Estimates, from a fitted model

Columns: ML-estimated band gap [eV]; ML-estimated average volume per atom [Å³]; ML-estimated melting temperature T_m [K]
SnI₁.₆Co₀.₄ | 1.47, 33.1, 620
PbCl0.1F1.9 | 5.41, 17.15, 1000
Sb1.95Cr0.05Te3 (R-3m) | 0.25, 31.7, 860
Cr₄Na₁₅Sb₃O₂₁ | 2.61, 11.26, 1600
monoclinic AgLa₀.₉₆Nd₀.₀₄SiS₄ (P2₁/c) | 3.24, 22.2, 1300
HgS0.92O0.08 | 1.66, 23.7, 890
NaCo2O2 | 1.56, 11.58, 1300
LuBaClO₂ | 5.56, 19.12, 2100
YZnSe2 | 2.02, 24.7, 1500
orthorhombic Eu₀.₉₂Ge₀.₀₈Se (Pnma) | 1.87, 29.0, 1800
K₂BaP₂S₅.₉₅Tl₀.₀₅ | 3.76, 26.7, 1000
Li₀.₀₂Ag₄.₉₈GaSe₄ | 1.06, 22.5, 1100
Sc₄Se₃O₄ | 1.38, 15.80, 1800
Mg₂BaN₂ | 2.32, 15.97, 1600
ScRbBAs₂HO₉ | 5.04, 13.24, 1200
InLiBr₄ | 4.18, 30.2, 610
H₂Ir₀.₇Ru₀.₃O₃ | 1.08, 9.05, 870
Al4HgAs4S | 1.92, 23.0, 1500
Cs₂KTb₀.₈₅Cr₀.₁₅Cl₆ | 4.07, 33.7, 1100
orthorhombic AlNaS₂ (Pna2₁) | 4.49, 22.2, 1300
ordered GaSe₀.₅Te₀.₅ | 1.67, 26.9, 1100
Lu₄Cl₃I₀.₉Br₀.₁O₄ | 5.35, 19.38, 1800
TmYP₂O₈ | 8.17, 11.91, 1900
AlSeClO₃ | 5.12, 16.04, 790